Learned estimates of DFT results (not simulated directly)

Calculations on LaAu3(11-21) surface [P-62m] with ML-RPBE yield an Ead of O using RPBE of -0.52 eV.
Calculations on HfTiTc(121) surface [Imma] with ML-r²SCAN yield a r²SCAN ΔE_ads(F) of -2.96 eV.